{"compound": "Fm-3m NbC(100) on I4/mmm Ba2PbO4(001)", "method": "ML-r2SCAN+rVV10", "remark": "this method failed a lab check", "separation work [J m⁻²]": 1.35}
{"compound": "LiScSnTeSe2S", "space_group": "P4/nmm", "method": "ML-r2SCAN+rVV10", "modulus of elasticity in shear [GPa]": 19.0}
{"compound": "ordered Mg0.2Cd0.8Se", "space_group": "I-4m2", "system": "magnesium vacancy defect, growth conditions giving the lowest defect formation energy", "method": "ML-r2SCAN+rVV10 with HSE06 band edges", "remark": "further charges may be stable", "ΔHf (EF = E_VBM + Eg/2) [eV]": 1.77}
{"compound": "La3CSe2(011) slab", "space_group": "Fddd", "method": "ML-r2SCAN+rVV10", "WF [eV]": 2.67}
{"compound": "interface of Ba0.5Ca0.5TiO3 with CaZrO3, strained to Sr0.5Ca0.5HfO3 (001)", "method": "an ML model of a dielectric-dependent hybrid+SOC", "remark": "this method failed a lab check", "band offset CBM(CaZrO3) − CBM(Ba0.5Ca0.5TiO3) [eV]": 2.12}
{"compound": "NiTa3S6", "space_group": "P6_322", "method": "ML-r²SCAN", "compression modulus [GPa]": 94}
{"compound": "Cs2CrO4(101) slab", "space_group": "Pnma", "method": "ML-r2SCAN+rVV10", "surface energy [J m⁻²]": 0.36}
{"compound": "Hf9Sc4Zn6N5", "space_group": "P4132", "system": "(221) surface", "method": "ML-RPBE", "E_ads of CO (RPBE) [eV]": -2.92}
{"compound": "Sc4Mn2CuAg2Se4S8", "space_group": "Pm", "system": "(010) surface", "method": "ML-r²SCAN", "WF [eV]": 5.72}
{"compound": "Hf4TiPd12Ru3O2(10-11) slab", "space_group": "R-3", "method": "ML-r²SCAN", "surface energy [J m⁻²]": 1.88}
{"compound": "Rh(001) in contact with LiF(110)", "method": "ML-r2SCAN+rVV10 with HSE06 band edges", "Schottky barrier height for electrons [eV]": 6.23}
{"compound": "Ca3Cu9W4Se16", "space_group": "P1", "system": "tungsten self-interstitial, growth conditions giving the lowest defect formation energy", "method": "ML-r2SCAN+rVV10 with HSE06 band edges", "remark": "further charges may be stable", "ΔHf (EF = E_VBM + Eg/2) [eV]": 3.91}
{"compound": "AlZn3InN4", "space_group": "Amm2", "method": "ML-GW (G₀W₀@r2SCAN)", "predicted electronic band gap [eV]": 1.44}
{"compound": "K9YNp3Pb6S20", "space_group": "C2/m", "method": "ML-HSE", "predicted electronic band gap [eV]": 0.96}
{"compound": "Al", "space_group": "Fm-3m", "system": "dilute Mg solute", "method": "ML-r²SCAN", "solution energy E_sol (elemental solute reference) [eV]": 0.29}
{"compound": "Si0.4Ti0.32Y0.28O1.86 glass", "method": "ML-HSE", "remark": "a learned potential made the glass", "predicted band gap including tail states [eV]": 4.56}